Surrogate-model predictions

formula & symmetry & case & method & result \\
\hline
cubic Y$_{2}$O$_{3}$ & - & defect pair of P incorporated on the O sublattice and the H interstitial & ML-estimated HSE06 hybrid DFT & binding energy E$_{b}$ (energy released on pairing) for $\mathrm{P_{O}}$ (q = +5) + $\mathrm{H_{i}}$ (q = +1) -> ($\mathrm{P_{O}}$–$\mathrm{H_{i}}$) (q = +6) -0.7 eV \\
monoclinic ZrO$_{2}$ & - & migration of the Zn interstitial, q=+2 & ML-predicted HSE06 hybrid DFT & migration barrier 2.19 eV \\
cubic In$_{2}$O$_{3}$ & - & defect pair of As incorporated on the O sublattice and N incorporated on the O sublattice & estimated HSE06 hybrid DFT & binding energy E$_{b}$ (energy released on pairing) for $\mathrm{As_{O}}$ (q = +3) + $\mathrm{N_{O}}$ (q = +2) -> ($\mathrm{As_{O}}$–$\mathrm{N_{O}}$) (q = +5) 1.27 eV \\
β-Ga$_{2}$O$_{3}$ & C2/m & defect pair of B incorporated on the Ga sublattice and a vacancy on the O sublattice & ML-estimated HSE06 hybrid DFT & binding energy E$_{b}$ (energy released on pairing) for $\mathrm{B_{Ga}}$ (q = 0) + $\mathrm{V_{O}}$ (q = 0) -> ($\mathrm{B_{Ga}}$–$\mathrm{V_{O}}$) (q = 0) 0.08 eV \\